# Output of a DFT surrogate for known or invented materials (not first-principles results)

With ML-r2SCAN+rVV10, we obtain for amorphous C76H20Si4 at 2.151 g/cm³ (remark: a learned potential made the glass; the potential biases the coordination) an average CN of 3.2.
With ML-r2SCAN meta-GGA, we obtain for ZrIr3Rh (Pm-3m) a reflectance at a wavelength of 650 nm of 61.4 %.